Rough figures, taken from calculations and perturbed at random

crystal, space group, system, functional, remark, result
α-quartz SiO2, -, "C in place of one O atom paired with an extra, interstitial Na atom", approximate HSE06, -, binding energy (positive if they attract) (C_O(-1) + Na_i(+1) → C_O–Na_i(0)) 1.5 eV
zinc-blende InP, -, Sn on In's site next to Zn on In's site, approximate HSE06, -, binding energy with the Fermi level at the conduction band's bottom 0.15 eV
diamond cubic Si, -, C_i defect adjacent to the C_i defect, approximate HSE06, -, pair binding energy for a Fermi level at the conduction band's bottom 2.58 eV
monoclinic HfO2, -, La on Hf's site next to Sn on Hf's site, approximate HSE06, the host may rearrange around La_Hf(+2), binding energy (positive if they attract) (La_Hf(+2) + Sn_Hf(0) → La_Hf–Sn_Hf(+2)) 0.13 eV
monoclinic ZrO2, P21/c, N_O-Sr_Zr pair, approximate HSE06, N_O–Sr_Zr(+5) may not be converged; the host may rearrange around Sr_Zr(0), binding energy (positive if they attract) (N_O(+5) + Sr_Zr(0) → N_O–Sr_Zr(+5)) 0.83 eV
4H-silicon carbide, -, pair made of a native C interstitial and a vanadium substitutional on Si, approximate HSE06, -, pair binding energy for (vanadium(Si)-Cᵢ)× from vanadium(Si)× + Cᵢ× (> 0 is attractive) 2.2 eV
"Hf0.5Zr0.5O2 in hafnia's polar orthorhombic form, with Hf and Zr in alternate (001) planes", -, complex of N at an O site and Ta at a Hf site, approximate HSE06, the host may rearrange around N_O–Ta_Hf(+6); N_O–Ta_Hf(+6) may not be converged; the host may rearrange around N_O(+5); N_O(+5) may not be converged, binding energy (positive if they attract) (N_O(+5) + Ta_Hf(+1) → N_O–Ta_Hf(+6)) -0.35 eV